Surrogate-model predictions

Interstitial C next to interstitial vanadium (V, which isn't a vacancy) in C (Fd-3m) was studied in ML-DFT-HSE06, where its pairing energy (C_i^{0} + vanadium_i^{+} -> (C_i-vanadium_i)^{+}, energy released on pairing) equals 4.74 eV.
Nb on Mo's site next to Zn on Mo's site in 2H-MoS2 was studied in surrogate HSE06, where its fixed-charge binding energy for Nb_Mo(-1) + Zn_Mo(-1) → Nb_Mo–Zn_Mo(-2) equals -0.3 eV.
Within ML-HSE06, Cd on W's site next to Sc on W's site in 2H-WS2 (P63/mmc) is found to have a binding energy with pair and constituents neutral of 0.7 eV.
Within ML-predicted HSE06, the 1NN complex of the Cl_O substitutional defect with interstitial Be in cubic Sc2O3 (Ia-3) is found to have an energy lowering upon pairing, Cl_O(+1) + Be_i(+2) → Cl_O–Be_i(+3) of -0.33 eV.
A complex of scandium in place of one silicon atom and a Te_Si substitution in 4H-SiC was studied in ML-estimated HSE06, where its binding energy (positive if they attract) (Fermi level at the valence band's top) equals 0.43 eV.
A complex of Zr replacing a Ca atom and a Cl atom at an interstitial site in fluorite CaF2 was studied in surrogate HSE06, where its binding energy (positive if they attract) (Zr_Ca(+1) + Cl_i(-1) → Zr_Ca–Cl_i(0)) equals 1.1 eV.
Within ML-estimated HSE06, Cd on Ge's site next to Zr on Ge's site in rutile GeO2 is found to have a neutral complex dissociation energy of 0.26 eV.
Within ML-estimated HSE06, Si on O's site next to interstitial Na in rutile SnO2 (P42/mnm) is found to have a pair binding energy at total charge +1 of 0.39 eV.
A complex of Pt in place of one Si atom and interstitial Cl in c-Si was studied in surrogate HSE06, where its binding energy (positive if they attract) (Pt_Si(-1) + Cl_i(+1) → Pt_Si–Cl_i(0)) equals 1.23 eV.
Within ML-HSE06, a manganese atom at an interstitial site beside yttrium replacing a hafnium atom in monoclinic HfO2 (P21/c) is found to have a complex binding energy for total charge +1 of 0.7 eV.
Within ML-HSE06, Li on In's site next to Re on Zn's site in crystalline InGaZnO4, with Ga and Zn ordered in rows is found to have a binding energy of the +3 complex of 1.56 eV.
Ge on Al's site next to Nb on Al's site in wurtzite AlN was studied in estimated HSE06, where its binding energy (positive if they attract) (Ge_Al(+1) + Nb_Al(+2) → Ge_Al–Nb_Al(+3)) equals -1.05 eV.
Within estimated HSE06, the 1NN complex of a single Mn interstitial with interstitial Ni in c-BN is found to have a binding energy (attraction positive) for Mn_i(+1) + Ni_i(+1) → Mn_i–Ni_i(+2) of 0.32 eV.
Within ML-estimated HSE06, Na on Ga's site next to Zr on Ga's site in β-Ga2O3 is found to have a neutral binding energy of 3.72 eV.
Within estimated HSE06, a complex of indium in place of one magnesium atom and a lithium atom occupying a magnesium site in MgO (Fm-3m) is found to have a binding energy, neutral complex from neutral partners of 6.18 eV.
Within surrogate HSE06, interstitial F as a nearest neighbour of the Mg_La substitutional defect in rhombohedral LaAlO3 is found to have a binding energy (positive if they attract) (Fermi level at mid-gap) of 0.19 eV.